compound, symmetry, system, theory, remark, result
Ti5Si3 contact on GaAs (110), -, -, ML-r²SCAN, -, interface energy E_int 0.70 J/m^2
V3Pd contact on 3C-SiC (110), -, -, ML-r²SCAN, -, interface energy E_int 1.75 J/m^2
"junction between Al0.5625Ga0.4375As0.75P0.25 and Ge, (001) orientation, at the in-plane lattice constant of GaAs0.9375Sb0.0625", -, -, ML-HSE06 with spin–orbit coupling, this method failed a lab check, CBO (Ge relative to Al0.5625Ga0.4375As0.75P0.25) -0.15 eV
"AuGa/a-ZrO2 interface, interfacial oxygen 4.5 nm⁻²", -, -, ML-r²SCAN, a learned potential made the glass; this method failed a lab check, metal gate effective work function 4.65 eV
Pb4IF7, Cmcm, -, ML-r²SCAN, -, K0 41.6 GPa
Pt3Sn contact on O-terminated diamond (111), -, -, ML-r²SCAN, -, interface energy E_int -1.09 J/m^2
triclinic K3Al3OSe4S, "P-1, No. 2", -, ML-r²SCAN, -, K0 19.2 GPa
Fr3TlAg16Cl28, P3m1, -, ML-r²SCAN+rVV10, -, modulus of elasticity in shear 8.4 GPa
rhombohedral Bi, "R-3m, No. 166", barium dissolved at low concentration, ML-r²SCAN+rVV10, -, heat of solution ΔH_sol from the pure element -1.31 eV
rhombohedral TlSnCl3, "R-3, No. 148", "(2-1-13)-oriented surface, from the bulk band edges", ML-HSE06, -, ionization potential (IP) 6.55 eV
Fm-3m TaN(100) on Fm-3m BaS(100), -, -, ML-r²SCAN+rVV10, this method failed a lab check, work of separation per unit area 0.77 J/m^2
monoclinic Na3SnSi3O9F, "C2/m, No. 12", fluorine vacancy (VF), ML-r²SCAN with HSE06 band edges, further charges may be stable, (0/-) CTL above the VBM 4.98 eV
In0.25Al0.75P/Al0.9375Ga0.0625P on InP(001), -, -, ML-HSE06 with spin–orbit coupling, this method failed a lab check, CBO (Al0.9375Ga0.0625P relative to In0.25Al0.75P) -0.16 eV
tetragonal Ti5Si4 (001) contact on rhombohedral KErTe2 (10-14), -, -, ML-r²SCAN+rVV10 with HSE06 band edges, this method failed a lab check; 4f levels left out, Ec − EF at the interface 0.58 eV
rhombohedral TiNb4Cr3, "R-3m, No. 166", (0001)-oriented surface, ML-PBEsol, -, E_surf 2.76 J/m^2
orthorhombic MgSiTeO5, "Cmcm, No. 63", "one tellurium and one magnesium atom with their lattice sites swapped, charge: 0", ML-r²SCAN, -, total energy change on exchanging the positions of two nearby atoms 2.48 eV
triclinic Ni5(SeO3)4Br2, "P-1, No. 2", -, ML-r²SCAN+U, -, K0 54 GPa
cubic BAs, "F-43m, No. 216", interstitial hydrogen atom (H_i), ML-r²SCAN with HSE06 band edges, further charges may be stable, (+/0) CTL above the VBM 0.72 eV
monoclinic CaGeRuO5, "C2/c, No. 15", -, ML-r²SCAN, -, me* 1.44 mₑ
trigonal GdMnAsO6, "P312, No. 149", -, "ML-r²SCAN, quasi-harmonic to first order", -, average linear CTE at 300 K (r2SCAN) 4.5 ppm/°C
orthorhombic TeGeSb, "Cmcm, No. 63", -, ML-r²SCAN, -, bulk resistivity at room temperature 39.8 μΩ-cm
KCrO4, Pbca, -, ML-HSE06, -, optical permittivity ε_opt 2.76
La0.5Y0.5ScO3/Sr0.5Pb0.5TiO3 on AgNbO3(001), -, -, an ML model of a dielectric-dependent hybrid with spin–orbit coupling, this method failed a lab check, CBO (Sr0.5Pb0.5TiO3 relative to La0.5Y0.5ScO3) -2.78 eV
hexagonal CaZnOS, "P63mc, No. 186", substitutional lead on the calcium site (PbCa), "an ML model of the study of a defect (r²SCAN, against HSE06's band edges)", further charges may be stable, "formation energy of the defect with the Fermi level at mid-gap, under growth conditions that favour it 0.50 eV"